{"compound": "CsBaPS4", "space_group": "P2", "method": "ML-r2SCAN and r2SCAN+rVV10", "electronic permittivity": 3.88}
{"compound": "CaLaMoO6", "space_group": "C2/c", "method": "ML-hybrid DFT (HSE06)", "electronic permittivity": 4.42}
{"compound": "K12Sn2P6PdO24", "space_group": "P-1", "method": "ML-hybrid DFT (HSE06)", "electronic permittivity": 2.54}
{"compound": "K2O12W3Zr", "space_group": "P21/c", "method": "ML-DFT (r2SCAN)", "electronic permittivity": 4.15}
{"compound": "K3GdZrTe3H3O13", "space_group": "P-1", "method": "ML-r2SCAN and HSE06", "electronic permittivity": 3.24}
{"compound": "As2P4Se6Te3", "space_group": "C2/m", "method": "ML-DFT (r2SCAN)", "electronic permittivity by r2SCAN": 15.3}
{"compound": "CuCdP2O7", "space_group": "P-1", "method": "ML-r2SCAN and HSE06", "electronic permittivity": 2.99}
{"compound": "alpha-LZP", "method": "ML-DFT (r2SCAN)", "electronic permittivity": 2.90}
{"compound": "InKS3Sn4Te3", "space_group": "C2/c", "method": "ML-hybrid DFT (HSE06)", "electronic permittivity": 10.8}
{"compound": "FNaO", "space_group": "P63mc", "method": "ML-DFT (r2SCAN)", "electronic permittivity by r2SCAN": 1.96}
{"compound": "silver vanadium trioxide", "space_group": "Pbcm", "method": "ML-hybrid DFT (HSE06)", "electronic permittivity": 4.59}
{"compound": "AgInSiSe4", "space_group": "I-4", "method": "ML-hybrid DFT (HSE06)", "electronic permittivity": 6.37}